Estimated by a model fitted to DFT

estimated r2SCAN+rVV10 predicts that orthorhombic ZrSi(001) grown on rhombohedral KSmS2(0001) (remark: this method failed a lab check: work of separation) has a work of separation of 0.24 J/m2.